Machine-learning estimates, not calculations

KTaO3(110) covered by RuAl(110) by ML-estimated r²SCAN+rVV10 (remark: this method failed a lab check: a work of adhesion's change between two substrates) → work of separation (WoS) 0.98 J m-2
Y4C5(110) [Pbam] on Co(10-11) [P63/mmc] by ML-estimated r²SCAN+rVV10 → work of interfacial separation 3.01 J m-2
MoB(001) [I41/amd] on Sr(0001) [P63/mmc] by ML-estimated r²SCAN+rVV10 → work of interfacial separation 2.29 J m-2
Fddd TiSi2(010) on I4/mmm La2BiO2(101) by ML-estimated r²SCAN+rVV10 → work of interfacial separation 1.46 J m-2
Y2C(0001) [R-3m] on NaF(100) [Fm-3m] by ML-estimated r²SCAN+rVV10 (remark: this method failed a lab check: work of separation) → work of interfacial separation 0.42 J m-2
TiB2(10-11) [P6/mmm] on LaCu2(10-10) [P6/mmm] by ML-estimated r²SCAN+rVV10 → work of interfacial separation 3.11 J m-2
AuZn(100) [Pm-3m] on Bi3Se4(0001) [R-3m] by ML-estimated r²SCAN+rVV10 → work of interfacial separation 1.34 J m-2
Ta2N(11-2-1) [P-31m] on Th(100) [Fm-3m] by ML-estimated r²SCAN+rVV10 → work of interfacial separation 3 J m-2
HfO2(001) [P42/nmc] on ZnAl2S4(100) [Fd-3m] by ML-estimated r²SCAN+rVV10 → work of interfacial separation 0.84 J m-2
Fe2B(001) [I4/mcm] on V(111) [Im-3m] by ML-estimated r²SCAN+rVV10 → work of interfacial separation 5.42 J m-2
YPt2(110) [Fd-3m] on Rb2PtS2(001) [Immm] by ML-estimated r²SCAN+rVV10 (remark: this method failed a lab check: work of separation) → work of interfacial separation 0.99 J m-2
Zr2InN(0001) [P63/mmc] on Ba2NF(10-14) [R-3m] by ML-estimated r²SCAN+rVV10 (remark: this method failed a lab check: work of separation) → work of interfacial separation 1.65 J m-2
ZrO2(111) [Fm-3m] on SrIn2P2(0001) [P63/mmc] by ML-estimated r²SCAN+rVV10 → work of interfacial separation 0.9 J m-2
LaPb3(100) [Pm-3m] on InSe(0001) [P-6m2] by ML-estimated r²SCAN+rVV10 (remark: this method failed a lab check: work of separation) → work of interfacial separation 0.7 J m-2
P21/c Pd7Se2(10-1) on Cmcm VB(010) by ML-estimated r²SCAN+rVV10 → work of interfacial separation 4.3 J m-2
Cd(10-10) [P63/mmc] on TaNi3(010) [Pmmn] by ML-estimated r²SCAN+rVV10 → work of interfacial separation 3.14 J m-2
AlF3(01−12) covered by Sr(001) by ML-estimated r²SCAN+rVV10 (remark: this method failed a lab check: a work of adhesion's change between two substrates) → work of separation (WoS) 0.82 J m-2
Sc2C(10-10) [P-3m1] on TaSb2(20-1) [C2/m] by ML-estimated r²SCAN+rVV10 → work of interfacial separation 1.89 J m-2
TiSi2(001) [Fddd] on As2Se3(010) [P21/c] by ML-estimated r²SCAN+rVV10 (remark: this method failed a lab check: work of separation) → work of interfacial separation 1.49 J m-2
Nb3Te(111) [Pm-3n] on Ru7B3(0001) [P63mc] by ML-estimated r²SCAN+rVV10 → work of interfacial separation 5.27 J m-2
Pm-3m YPt3(111) on R-3m MoB2(10-14) by ML-estimated r²SCAN+rVV10 → work of interfacial separation 3.45 J m-2
Mo(110) [Im-3m] on Mo3Ge(110) [Pm-3n] by ML-estimated r²SCAN+rVV10 → work of interfacial separation 4.95 J m-2
WO2(111) covered by Co(0001) by ML-estimated r²SCAN+rVV10 (remark: this method has passed no lab check, and failed one on pairs that react) → work of separation (WoS) 2.17 J m-2
Ru(10-11) [P63/mmc] on Ca3SnO(110) [Pm-3m] by ML-estimated r²SCAN+rVV10 (remark: this method failed a lab check: work of separation) → work of interfacial separation 1.96 J m-2
Na2S(110) [Fm-3m] on BaZnOS(110) [Cmcm] by ML-estimated r²SCAN+rVV10 → work of interfacial separation 0.99 J m-2
Mg(0001) [P63/mmc] on Bi(01-12) [R-3m] by ML-estimated r²SCAN+rVV10 → work of interfacial separation 1.1 J m-2
Pnna GeAsSe(001) on I-42m Cu2ZnGeS4(001) by ML-estimated r²SCAN+rVV10 → work of interfacial separation 0.46 J m-2
F-43m ZnS(110) on Cmm2 V2MoO8(010) by ML-estimated r²SCAN+rVV10 → work of interfacial separation 0.65 J m-2
Ni(100) [Fm-3m] on In4Se3(010) [Pnnm] by ML-estimated r²SCAN+rVV10 (remark: this method failed a lab check: work of separation) → work of interfacial separation 1.79 J m-2
TaO2(100) [P42/mnm] on Na(111) [Im-3m] by ML-estimated r²SCAN+rVV10 → work of interfacial separation 0.92 J m-2
Im-3m V(100) on I4/mcm Hf2Ge(101) by ML-estimated r²SCAN+rVV10 → work of interfacial separation 3.64 J m-2
Fd-3m ZnAl2O4(100) on Pbam PbZrO3(001) by ML-estimated r²SCAN+rVV10 → work of interfacial separation 2.25 J m-2